Output of a DFT surrogate for real and hypothetical materials (not simulated directly):

compound, symmetry, system, theory, remark, result
hafnium disulfide monolayer/nickel(111) interface, -, -, ML-r2SCAN+rVV10 with HSE06 band edges, this method failed a lab check, n-type Schottky barrier 0.36 eV
MgSe/GaSb on In0.875Al0.125As(001), -, -, ML-HSE06 + spin-orbit coupling, this method failed a lab check, ΔEc (GaSb relative to MgSe) -0.20 eV
3C-SiC(001)–Pd3P interface, -, -, ML-r2SCAN with HSE06 band edges, this method failed a lab check, n-type Schottky barrier 0.62 eV
cubic Ca2H6Ru, Fm-3m, -, ML-r2SCAN, without LO-TO splitting, maximum zone-center phonon frequency (no LO-TO splitting) 1854 cm^-1
monoclinic S3Zr, P21/m, arsenic substituting for sulfur, ML-r2SCAN+rVV10 with HSE06 band edges, further charges may be stable, charge-state transition level (0/+1) referenced to the VBM 1.07 eV
amorphous Y0.88La0.12OxNy (N/(N+O) = 0.23), -, -, ML-r2SCAN+rVV10, a learned potential made the glass, formation energy relative to the pure elements -3.22 eV/atom
tetragonal C5CaTi4, P4/mbm, -, ML-r2SCAN, -, B0 189 GPa
hafnium trisulfide (001)/lanthanum indate (100) stack, -, -, ML-r2SCAN+rVV10, this method failed a lab check, W_sep 0.39 J/m²
"LaxY1−xInO3 (x = 0.5)–lead zirconate heterointerface, strained to Ba0.5Pb0.5Hf0.5Ti0.5O3 (001)", -, -, an ML model of a dielectric-dependent hybrid + spin-orbit coupling, this method failed a lab check, ΔEv (La0.5Y0.5InO3 relative to PbZrO3) -0.69 eV
rhombohedral C2O6TiZn, R-3, -, ML-r2SCAN, -, G 54 GPa
amorphous Zn0.62Ge0.2Ga0.11Sn0.07O1.325, -, -, ML-r2SCAN, a learned potential made the glass, εs 11.9
monoclinic CdMgO4Zn2, Pm, -, ML-r2SCANh, -, high-frequency dielectric constant 3.78
cubic Si, Fd-3m, interstitial nitrogen atom, ML-HSE06, further charges may be stable, charge-state transition level (−1/0) referenced to the VBM 0.85 eV
amorphous Si61Al23Ti16 oxide, -, -, ML-HSE06, a learned potential made the glass, estimated band gap Eg including band-tail states 4.52 eV
hafnium diselenide monolayer/1T-TaSe2 interface, -, -, ML-r2SCAN+rVV10 with HSE06 band edges, this method failed a lab check, n-type Schottky barrier 0.32 eV
tetragonal CsLiSc2Te4, P42/mmc, -, ML-GW (G0W0 from r2SCAN), -, estimated energy gap 1.67 eV
Al3Mo on amorphous ZrO2, -, -, ML-r2SCAN, a learned potential made the glass, unrelaxed work of separation 1.90 J/m²
monoclinic NNbO, P21/c, -, ML-r2SCAN, -, "isotopically pure average lattice thermal conductivity at 300 K (r2SCAN, BTE) 20.8 W/m·K"
diamond(111)–MgLa interface, -, -, ML-r2SCAN with HSE06 band edges, this method failed a lab check, n-type Schottky barrier 4.16 eV
tetragonal H4MgNp2S3Zn, I41/a, (101) face, ML-r2SCAN, -, IP 4.02 eV
orthorhombic As4CaO10, Pmm2, (111) face, ML-r2SCAN, -, specific surface energy 0.60 J/m²
orthorhombic N2ZnZr, Pna21, -, ML-r2SCAN, -, estimated energy gap 2.97 eV
amorphous Si48Mg38As14 oxide, -, -, ML-HSE06, a learned potential made the glass, estimated band gap Eg including band-tail states 5.10 eV
hafnium in silver at 850 K, -, -, ML-r2SCAN, -, grain boundary segregation free energy -0.08 eV